Approximate values from a learned model (not first-principles results):

crystal & symmetry & method & interband ε2 (5 eV) \\
\hline
tetragonal NiCo$_{4}$Si & I422, #97 & ML-r2SCAN & 6.47 \\
cubic AgPtRuZn & F$\bar{4}$3m, #216 & ML-r2SCAN & 6.03 \\
cubic AlNiS & F$\bar{4}$3m, #216 & ML-r2SCAN & 7.28 \\
Rh4Cu3Ga & P4/mmm & ML-r2SCAN & 5.33 \\
rhombohedral Mn$_{7}$Ca$_{6}$ & R$\bar{3}$m, #166 & ML-r2SCAN & 3.73 \\
tetragonal Al$_{5}$PtRu$_{4}$ & P4/mmm, #123 & ML-r2SCAN & 5.97 \\
tetragonal Ag$_{2}$Tb$_{5}$Sb & I4/mcm, #140 & ML-r2SCAN & 6.69 \\
monoclinic AuAgP$_{4}$ & P2$_{1}$/c, #14 & ML-r2SCAN+rVV10 & 10.8 \\
monoclinic Al$_{2}$Ca$_{2}$Sb$_{3}$ & C2/m, #12 & ML-r2SCAN & 9.3 \\
tetragonal GaIrMg$_{4}$ & I4/mcm, #140 & ML-r2SCAN & 4.72 \\
monoclinic Al$_{4}$Rh$_{2}$Ca$_{3}$ & C2/m, #12 & ML-r2SCAN & 4.60 \\
orthorhombic Al$_{7}$Sc$_{2}$P & Cmmm, #65 & ML-r2SCAN & 7.77 \\
tetragonal TaZnAg$_{5}$ & P4/mmm, #123 & ML-r2SCAN & 5.23 \\
tetragonal IrNi$_{2}$CaB & P4/mmm, #123 & ML-r2SCAN & 5.66 \\
hexagonal Sn$_{3}$Ta$_{2}$Hf & P6/mmm, #191 & ML-r2SCAN & 13.6 \\
BaMgPtZn2 & Imm2 & ML-r2SCAN & 3.76 \\
tetragonal SnZn$_{9}$Mg$_{2}$ & P4/mmm, #123 & ML-r2SCAN & 1.55 \\
tetragonal GaAu$_{2}$Pt & P4/mmm, #123 & ML-r2SCAN & 7.51 \\
orthorhombic SnPd$_{5}$Sc$_{6}$ & Immm, #71 & ML-r2SCAN & 12.7 \\
orthorhombic Sn$_{8}$Ag$_{3}$Cu$_{21}$ & P222$_{1}$, #17 & ML-r2SCAN & 6.62 \\
orthorhombic AlCu$_{5}$La$_{6}$ & Cmmm, #65 & ML-r2SCAN & 7.46 \\
tetragonal In$_{4}$Pt$_{3}$La & P4/mmm, #123 & ML-r2SCAN & 6.30 \\
CrScPt2 & I-4m2 & ML-r2SCAN & 10.1 \\
orthorhombic Mg$_{4}$BaLi$_{2}$ & Pnnm, #58 & ML-r2SCAN & 1.53 \\